Task: estimate the ML-r2SCAN result for SrCaAlGeN [P2₁/m, no. 11].
Answer: shear modulus 40 GPa

Task: estimate the ML-r2SCAN+rVV10 with HSE06 band edges result for N on S's site in Bi2AsS2 [C2/m] (remark: further charges may be stable).
Answer: transition level above valence band (0/-1) 0.0 eV

Q: What does ML-r2SCAN with HSE06 band edges give for Zr3In on Ge(001) (remark: this method failed a lab check)?
A: The electron barrier is 0.4 eV.

Q: What does ML-r2SCAN+rVV10 give for the (011̄1) SrBiGaO₅ surface [P3̄m1, no. 164]?
A: The surface energy is 1.0 J/m².

Task: estimate the ML-r2SCAN+rVV10 result for a SrN₂O₆(111) (Pa3̄)/W(100) (Pm3̄n) stack (remark: this method failed a lab check).
Answer: work of separation 3.2 J/m²

Q: What does ML-r2SCAN give for an isolated Se solute atom in rhenium [P6₃/mmc, no. 194]?
A: The heat of solution from its element is 2.3 eV.

Task: estimate the ML-r2SCAN result for the (101̄2) NaAu₂Zn₃ surface [P6/mmm, no. 191].
Answer: work function 3.9 eV

Q: What does ML-r2SCAN+rVV10 give for Ca₂BiO₂(SbO₄) [Cmc2₁, no. 36]?
A: The mean lattice thermal conductivity with one isotope of each element at 300 K by the Boltzmann equation in r2SCAN is 1.7 W/(m K).

Task: estimate the ML-r2SCAN+rVV10 result for the TlOCl bilayer (remark: this method failed a lab check).
Answer: work of separation 0.29 J/m²

Task: estimate the ML-r2SCAN result for Al₂O₃ with an InCu overlayer, interfacial oxygen 7 nm⁻² (remark: a learned potential made the glass; this method failed a lab check).
Answer: effective work function 5.3 eV

Q: What does ML-r2SCAN+rVV10 give for CuPd(110)/BeAl₂O₄(100) (remark: this method failed a lab check)?
A: The work of separation is 1.7 J/m².

Task: estimate the ML-r2SCAN result for the (041) GdMoSi₄ surface [Pbam, no. 55].
Answer: adsorption energy of OH by r2SCAN -1.6 eV

Task: estimate the ML-r2SCAN+rVV10 result for AgMg(110)/TiSi-terminated Ti₅Si₃(0001) (remark: this method failed a lab check).
Answer: work of separation 2.1 J/m²

Q: What does ML-BEEF-vdW, on RPBE's structures give for the (013) Pt₆CuZn₅ surface [Immm, no. 71]?
A: The adsorption energy of CO by BEEF-vdW is -1.5 eV.

Q: What does ML-r2SCAN give for BaCaEr₂Al₂ [P2/m, no. 10]?
A: The plasma frequency is 1.5 eV.

Q: What does ML-r2SCAN give for La₄Sc₂C₄N₃ [Pm, no. 6]?
A: The phonon-limited resistivity at 300 K is 91 μΩ cm.

Q: What does an ML model of a learned potential give for amorphous As81Co19 oxide?
A: The density is 3.5 g/cm³.

Q: What does ML-r2SCAN+rVV10 with HSE06 band edges give for Ta(110)/LaGaO₃(100)?
A: The electron barrier is 1.4 eV.

Q: What does ML-r2SCAN give for IrSi on a 4H-SiC(0001) substrate?
A: The interface energy is 1.6 J/m².

Q: What does ML-HSE06 give for PdTi3S6 [P-31c]?
A: The predicted band gap is 0.0 eV.

Task: estimate the ML-r2SCAN result for the Al host with Rh solute at T = 500 K.
Answer: free energy of segregation to grain boundaries -0.5 eV

Q: What does ML-r2SCAN give for SrTi₄Cu₃SiRh₃ [Pmmm, no. 47]?
A: The formation energy is -0.5 eV per atom.

Q: What does ML-HSE06 give for the (100) YBeO₃ surface [Pbcm, no. 57] (from the bulk band edges)?
A: The ionization energy is 7.0 eV.

Task: estimate the ML-r2SCAN+rVV10 result for cesium monosilicide [C2/c, no. 15].
Answer: electron effective mass 0.8 electron masses

Q: What does ML-r2SCAN give for Zr₆IrNi₅ [Cmmm, no. 65]?
A: The formation energy is -0.4 eV per atom.

Q: What does ML-r2SCAN give for Mn₂AlGe [Fm3̄m, no. 225]?
A: The bulk modulus is 90 GPa.

Task: estimate the ML-r2SCAN+rVV10 result for CaFe₄O₉ [Cmc2₁, no. 36].
Answer: shear modulus 47 GPa

Q: What does ML-HSE06 give for MgLuAlSnAs₄ [I4̄, no. 82]?
A: The predicted band gap is 1.6 eV.

Q: What does ML-r2SCAN+rVV10 give for RbTaSbF₁₁ [R3̄, no. 148]?
A: The electron effective mass is 8 electron masses.

Q: What does ML-HSE06 give for a Si atom occupying an O lattice site in Y₃AlO₆ [Cmc2₁, no. 36] (remark: further charges may be stable)?
A: The transition level above valence band (0/-1) is 3.7 eV.

Task: estimate the ML-r2SCAN result for crystalline TiZrN2 on amorphous Al2O3 (remark: a learned potential made the glass; this method failed a lab check).
Answer: effective work function 3.2 eV

Task: estimate the ML-r2SCAN+rVV10 result for the (102) surface of Sc2OCl2 [P41].
Answer: surface energy 0.5 J/m²